Surrogate-model predictions

crystal & method & remark & work of separation [J/m²] \\
\hline
Pm-3m ZrRu(100) on Fm-3m DyH2(111) & ML-predicted r²SCAN+rVV10 & - & 3.09 \\
fcc Pt(100) on top of orthorhombic Ru5Si3(100) & ML-predicted r²SCAN+rVV10 & - & 4.67 \\
Pnnm CrB4(100) on F-43m AlP(110) & ML-predicted r²SCAN+rVV10 & this method failed a lab check: work of separation & 2.74 \\
hexagonal C(0001) on top of tetragonal SmSF(001) & ML-predicted r²SCAN+rVV10 & this method failed a lab check: work of separation & 0.26 \\
fcc Au(100) on top of α-Mg3Sb2(10-11) & ML-predicted r²SCAN+rVV10 & this method failed a lab check: work of separation & 1.45 \\
CaCu5-type ThIr5(0001) on top of perovskite Ti3AlC(111) & ML-predicted r²SCAN+rVV10 & - & 6.58 \\
cubic GaP(110) on top of trigonal ZrSe2(0001) & ML-predicted r²SCAN+rVV10 & - & 0.22 \\
monoclinic Nb2Se(001) on top of rhombohedral RbSmO2(10-11) & ML-predicted r²SCAN+rVV10 & this method failed a lab check: work of separation & 0.77 \\